Q: What does ML-r2SCAN+rVV10 with HSE06 band edges give for Cd(0001) bonded to fluorite-type BaF2(110)?
A: The electron barrier is 3.5 eV.

Q: What does ML-r2SCAN give for B2LiN4P (space group No. 82)?
A: The bulk modulus is 268 GPa.

Q: What does ML-r2SCAN give for Bi5In2Sc3Te15 (space group No. 217)?
A: The electronic permittivity by r2SCAN is 15.

Task: estimate the ML-HSE06 result for O12Ru2Tb5 (space group No. 12) (remark: 4f levels left out).
Answer: predicted band gap 2.1 eV

Q: What does ML-r2SCAN+rVV10 give for Sn12H20N10O6Mg (space group P-1)?
A: The hole mass is 2.2 m_e.

Task: estimate the ML-r2SCAN result for Ga5In4 (space group No. 29).
Answer: phonon-limited resistivity at 300 K 25 μΩ cm

Q: What does ML-r2SCAN give for MnPt4Zn3 (space group No. 139)?
A: The plasma frequency is 4.7 eV.

Q: What does ML-r2SCAN+U and HSE06 give for NiO6SiYb2 (space group No. 160)?
A: The electronic permittivity is 3.8.

Task: estimate the ML-r2SCAN with HSE06 band edges result for P on C's site in La4Y8C9 (space group I-43d) (in the growth that favours it most) (remark: further charges may be stable).
Answer: formation energy with Fermi level in mid gap 0.7 eV

Task: estimate the ML model of the study of adsorption in HSE06 (starting from r2SCAN's structures) result for a Bi5MgS8(1 1 1) slab (space group No. 216).
Answer: adsorption energy of O by HSE06 1.2 eV

Task: estimate the ML-r2SCAN result for KSnVO4 (space group Pnma).
Answer: hole mass 2.2 m_e

Q: What does ML-r2SCAN give for a Ca3O18Ru4W2(1 1 0) slab (space group No. 2)?
A: The surface energy is 0.8 J/m2.